Machine-learning estimates, not calculations

{"formula": "wurtzite AlN", "sg": "P63mc", "case": "nearest-neighbor pair of an aluminum vacancy and lithium substituting for aluminum", "xc": "ML-predicted HSE06", "binding energy (positive if they attract) (Li_Al(0) + v_Al(0) → Li_Al–v_Al(0)) [eV]": 1.26}
{"formula": "cuprite Cu2O", "case": "Ba in place of one Cu atom paired with an extra, interstitial Be atom", "xc": "ML-predicted HSE06", "fixed-charge binding energy (q = +3) [eV]": -0.92}
{"formula": "molybdenite (MoS2)", "sg": "P63/mmc", "case": "single Fe interstitial paired with the C-on-S substitution at nearest-neighbour distance", "xc": "ML-estimated HSE06", "binding energy with the Fermi level at the valence band's top [eV]": 1.15}
{"formula": "bixbyite In2O3", "case": "complex of B in place of one In atom and a La_In substitution", "xc": "ML-predicted HSE06", "complex binding energy, B_In(+1) + La_In(0) → B_In–La_In(+1) [eV]": 0.64}
{"formula": "Hf0.5Zr0.5O2 in hafnia's polar orthorhombic form, with Hf and Zr in alternate (001) planes", "case": "C on Zr's site next to Ta on Hf's site", "xc": "ML-HSE06", "neutral-state association energy [eV]": 0.79}
{"formula": "HfO2", "sg": "Pca21", "case": "lanthanum atom occupying a hafnium site paired with interstitial iron", "xc": "ML-predicted HSE06", "association energy for La_Hf(-1) + Fe_i(+2) → La_Hf–Fe_i(+1) [eV]": 0.64}
{"formula": "monoclinic ZrO2", "case": "complex of a Ca atom occupying a Zr site and a Ni atom at an interstitial site", "xc": "surrogate HSE06", "binding energy of the pair in charge state +1 [eV]": 1.88}
{"formula": "germanium", "case": "substitutional Bi on the Ge site paired with the Zn-on-Ge substitution at nearest-neighbour distance", "xc": "ML-estimated HSE06", "binding energy when E_F lies at mid-gap [eV]": 0.8}
{"formula": "tetragonal SrTiO3", "sg": "I4/mcm", "case": "first-neighbour pair formed by the Hf-on-Ti substitution and a single Ge atom replacing Sr", "xc": "ML-estimated HSE06", "binding energy associated with Ge_Sr(0) + Hf_Ti(0) → Ge_Sr–Hf_Ti(0) [eV]": 0.03}
{"formula": "β-Ga2O3", "case": "As on O's site next to N on O's site", "xc": "surrogate HSE06", "energy released by the reaction As_O(+1) + N_O(0) → As_O–N_O(+1) [eV]": 1.48}
{"formula": "C", "sg": "Fd-3m", "case": "Cr_i defect and one P atom in place of a host C atom on neighbouring sites", "xc": "ML-estimated HSE06", "binding energy (positive if they attract) (P_C(+1) + Cr_i(-1) → P_C–Cr_i(0)) [eV]": 2.49}
{"formula": "3C-SiC", "case": "phosphorus atom occupying a silicon site next to a sulfur atom occupying a carbon site", "xc": "estimated HSE06", "binding energy (positive if they attract) (between neutral defects) [eV]": -0.18}
{"formula": "cubic Y2O3", "case": "Ta in place of one Y atom next to an extra, interstitial O atom", "xc": "ML-predicted HSE06", "energy gain upon Ta_Y(+2) + O_i(0) → Ta_Y–O_i(+2) [eV]": 0.19}
{"formula": "wurtzite GaN", "case": "first-neighbour pair formed by P at a site normally held by N and Mn substituting for Ga", "xc": "estimated HSE06", "binding energy (positive if they attract) (between neutral defects) [eV]": 0.64}
{"formula": "α-alumina", "sg": "R-3c, #167", "case": "Ca at the Al position neighboring vanadium at an interstitial site", "xc": "ML-HSE06", "binding energy Eb (Fermi energy at the conduction band edge, > 0 is attractive) [eV]": 0.14}
{"formula": "diamond cubic Si", "sg": "Fd-3m", "case": "complex of a Pd_Si substitution and a manganese atom at an interstitial site", "xc": "surrogate HSE06", "fixed-charge binding energy for Pd_Si(-1) + Mn_i(+1) → Pd_Si–Mn_i(0) [eV]": 1.46}
{"formula": "SiGe, ordered as zinc blende (the real alloy is random)", "case": "nearest-neighbor pair of Zn replacing a Ge atom and P substituting for Si", "xc": "ML-HSE06", "binding energy evaluated at the valence band's top [eV]": 1.04}
{"formula": "rock-salt MgO", "case": "nearest-neighbour configuration of an empty O lattice site and an interstitial C atom", "xc": "surrogate HSE06", "binding energy of the complex formed via v_O(0) + C_i(0) → v_O–C_i(0) [eV]": 2.47}
{"formula": "zinc-blende BAs", "case": "one N atom in place of a host As atom in the first coordination shell of the Sc-on-B substitution", "xc": "ML-estimated HSE06", "binding energy with the Fermi level at mid-gap [eV]": 1.22}
{"formula": "alpha-quartz SiO2", "sg": "P3221", "case": "first-neighbour pair formed by P occupying one Si site and substitutional Ca on the Si site", "xc": "surrogate HSE06", "neutral binding energy [eV]": 5.99}
{"formula": "zinc-blende GaAs", "case": "As monovacancy in the first coordination shell of the Ni_i defect", "xc": "ML-predicted HSE06", "stabilization energy of the pair in v_As(+1) + Ni_i(0) → v_As–Ni_i(+1) [eV]": 0.98}
{"formula": "litharge-type SnO", "case": "lanthanum atom occupying a tin site beside chlorine substituting for oxygen", "xc": "ML-estimated HSE06", "energy released by the reaction Cl_O(+1) + La_Sn(-1) → Cl_O–La_Sn(0) [eV]": 0.38}
{"formula": "zinc-blende InP", "sg": "F-43m", "case": "complex of interstitial Co and Sn occupying one In site at nearest-neighbour separation", "xc": "ML-predicted HSE06", "charge-conserving binding energy for Sn_In(+1) + Co_i(+1) + e⁻ → Sn_In–Co_i(+1) [eV]": -0.31}
{"formula": "zinc-blende ZnSe", "sg": "F-43m", "case": "gallium on the zinc site paired with a tungsten atom occupying a zinc site", "xc": "ML-predicted HSE06", "E_B (neutral) [eV]": 0.56}